Estimates, from a fitted model

# ML-estimated E_g [electronvolts]; ML-estimated thermal conductivity [W/(cm K)]; ML-estimated bulk modulus K [GPa]; ML-estimated atomic volume Ω [Å³/atom]
Ba0.25Sr0.75I2, 5.06, 0.0056, 20.1, 42
ZrSn2Pb2S8, 1.24, 0.0077, 37.3, 24
La3Fe5O12, 2.02, 0.0432, 140, 12.9
Y0.98Ce0.02ScO3, 5.84, 0.0343, 179, 12.3
GeMnCoS5, 1.64, 0.0243, 52, 20
Cs2HgS2, 3.31, 0.0063, 15.7, 37
CuGaTe0.03S1.97, 2.42, 0.0501, 90, 18.9
La(TaN2)3, 1.34, 0.0420, 229, 12.2
InP0.82Sb0.18 (No. 216), 0.94, 0.102, 64, 27
EuTlAsSe4, 1.14, 0.0057, 27.0, 28
Ga0.71In0.29As0.42Sb0.58, 0.55, 0.0449, 62, 27
Sr2Ni0.88Mg0.12WO6, 3.18, 0.0290, 154, 12.2
AlZn2Cl7, 6.03, 0.0101, 13.9, 26
Rb3Li2SnBi3O9, 2.87, 0.0077, 41.6, 17.2
LiGa(SnS3)2, 2.70, 0.0162, 32.0, 23
KLa0.2Gd0.8S2, 3.68, 0.0211, 43.6, 27
Tl2SeS3, 1.69, 0.0061, 22.1, 26
Li0.5N0.5B15, 1.35, 0.361, 171, 7.7
K11GdZnTe6Se2, 2.43, 0.0085, 18.7, 38
Ba0.8Sr0.2ScCuS3, 2.09, 0.0138, 64, 21
LiHoP4N1.8O10.2, 6.40, 0.0224, 64, 12.8
GeSe0.92Te0.08 (No. 62), 1.06, 0.0107, 34.1, 24
V1.88Gd0.12S5 (No. 59), 0.76, 0.0279, 33.4, 20
In8S0.63Te14.37, 0.98, 0.0059, 23.1, 34
RbFeBr3, 2.84, 0.0081, 17.4, 30
K0.8Rb0.2Cl, 8.17, 0.0298, 17.8, 32
K2ZnSnO4, 3.50, 0.0315, 65, 16.0
Eu2FeGe2S6O (No. 113), 2.01, 0.0134, 50, 23
Sr2OTe, 3.19, 0.0288, 51, 27
CsHo2CuS4, 2.04, 0.0125, 57, 24
Sr4NiO6 (No. 167), 1.50, 0.0210, 112, 14.2
Bi4ZnO7, 2.62, 0.0122, 69, 15.6